Output of a DFT surrogate.

Q: What does ML-HSE06 with spin-orbit coupling where it matters, over all directions give for ScSbTe2I2 [C2/m] (carriers: electrons)?
A: The mean electron effective mass is 0.55 electron masses.

Q: What does ML-HSE06+SOC give for Ba<sub>9</sub>As<sub>2</sub>Se<sub>6</sub> [Pnnm, orthorhombic]?
A: The mean electron effective mass is 0.47 electron masses.

Task: estimate the ML-r2SCAN+rVV10 result for cubic cesium hexachlororuthenate [Fm-3m, #225].
Answer: mean electron effective mass 10.0 electron masses

Task: estimate the ML-r²SCAN result for BaSc<sub>2</sub>Se<sub>4</sub> [P2/m, monoclinic].
Answer: mean electron effective mass 0.54 electron masses

Q: What does ML-r²SCAN give for Pr3Ga5O12 [Ia-3d]?
A: The mean electron effective mass is 0.37 electron masses.

Task: estimate the ML-r2SCAN+rVV10 result for Ho2CdO4 [Fd-3m].
Answer: mean electron effective mass 0.38 electron masses

Task: estimate the ML-r²SCAN result for AgOsCl<sub>6</sub> [P4<sub>2</sub>/m, tetragonal].
Answer: mean electron effective mass 5.1 electron masses

Q: What does ML-HSE06 with spin-orbit coupling where it matters, over all directions give for LaAgSeS [R-3m, rhombohedral]?
A: The mean electron effective mass is 0.46 electron masses.

Q: What does ML-r2SCAN+rVV10 give for KRbLi<sub>4</sub>H<sub>12</sub>N<sub>6</sub> [Pban, orthorhombic]?
A: The mean electron effective mass is 0.51 electron masses.

Q: What does ML-r²SCAN give for In<sub>12</sub>Ga<sub>4</sub>Rh<sub>2</sub>O<sub>15</sub> [P-1, triclinic]?
A: The mean electron effective mass is 0.29 electron masses.

Q: What does ML-r2SCAN, without spin-orbit coupling give for Li<sub>9</sub>Sc<sub>3</sub>Br<sub>8</sub>Cl<sub>10</sub> [C2, monoclinic]?
A: The mean electron effective mass is 8.4 electron masses.

Task: estimate the ML-r2SCAN+rVV10 result for PbMnF8 [C2/m].
Answer: mean electron effective mass 1.92 electron masses

Task: estimate the ML-r2SCAN+rVV10 result for Na<sub>2</sub>Cu<sub>2</sub>ThO<sub>4</sub> [C2/m, monoclinic].
Answer: mean electron effective mass 0.87 electron masses

Task: estimate the ML-r2SCAN+rVV10 result for C<sub>13</sub>H<sub>14</sub>As<sub>2</sub>O [P-1, triclinic].
Answer: mean electron effective mass 4.1 electron masses

Task: estimate the ML-r2SCAN+rVV10 result for BaScAgTe<sub>2</sub>S [P-3m1, trigonal].
Answer: mean electron effective mass 0.68 electron masses

Task: estimate the ML-r²SCAN result for La<sub>3</sub>BeAlS<sub>7</sub> [P6<sub>3</sub>, hexagonal].
Answer: mean electron effective mass 1.19 electron masses

Task: estimate the ML-r²SCAN result for Ca(O<sub>3</sub>)Cl [P2<sub>1</sub>/m, monoclinic].
Answer: mean electron effective mass 5.7 electron masses

Q: What does ML-r2SCAN+rVV10 give for K<sub>5</sub>Rb<sub>3</sub>PbSeCl<sub>4</sub>F<sub>8</sub> [R-3m, rhombohedral]?
A: The mean electron effective mass is 2.22 electron masses.

Task: estimate the ML-r2SCAN+rVV10 result for HgC<sub>4</sub>N<sub>2</sub>F<sub>4</sub>Br<sub>2</sub> [C2/m, monoclinic].
Answer: mean electron effective mass 1.83 electron masses

Task: estimate the ML-r²SCAN result for NpMg<sub>3</sub>As<sub>3</sub> [R-3, rhombohedral].
Answer: mean electron effective mass 0.71 electron masses

Task: estimate the ML-r2SCAN+U result for MnFeV2O8 [P1].
Answer: mean electron effective mass 7.2 electron masses

Task: estimate the ML-r²SCAN result for Cr<sub>3</sub>W<sub>2</sub>O<sub>10</sub> [P4<sub>2</sub>nm, tetragonal].
Answer: mean electron effective mass 2.55 electron masses

Q: What does ML-r2SCAN+rVV10 give for OsF6Cl2 [I422]?
A: The mean electron effective mass is 14.2 electron masses.

Q: What does ML-r²SCAN give for Ho<sub>3</sub>Cu<sub>4</sub>IClO<sub>12</sub> [P-1, triclinic]?
A: The mean electron effective mass is 5.0 electron masses.